# Learned estimates of DFT results for real and hypothetical materials (not simulated directly)

Calculations on the Hf<sub>5</sub>Si<sub>3</sub>/ZnSe (001) contact with ML-r2SCAN yield an interfacial energy of 0.18 J/m2. With ML-r2SCAN, we obtain for the Zn/ZnO (10-10) contact an interfacial energy of 0.80 J/m2. With ML-r2SCAN, we obtain for the Ni<sub>3</sub>Sb/Si (111) contact, with Cl segregated at the interface an interfacial energy of -0.46 J/m2. Calculations on the Mg<sub>2</sub>Er/BP (110) contact with ML-r2SCAN yield an interfacial energy of -0.07 J/m2. Calculations on the V<sub>3</sub>Ir/Ga<sub>2</sub>AsSb (001) contact with ML-r2SCAN yield an interfacial energy of 1.23 J/m2. With ML-r2SCAN, we obtain for the MoB/Ge (100) contact an interfacial energy of 1.85 J/m2. With ML-r2SCAN, we obtain for ZrZn on InGaAs2(110) an interfacial energy of -0.16 J/m2. Calculations on TiGe2 on GaAs(110) with ML-r2SCAN yield an interfacial energy of 0.98 J/m2. Calculations on the PtGe<sub>2</sub>/Si (111) contact, with Ir segregated at the interface with ML-r2SCAN yield an interfacial energy of 0.05 J/m2. Calculations on the Rh<sub>2</sub>Ge/β-Ga<sub>2</sub>O<sub>3</sub> (010) contact with ML-r2SCAN yield an interfacial energy of 1.84 J/m2. Calculations on the ErS/SiGe (100) contact with ML-r2SCAN yield an interfacial energy of 0.55 J/m2. Calculations on YPt2 on InAlAs2(001) with ML-r2SCAN yield an interfacial energy of 0.37 J/m2.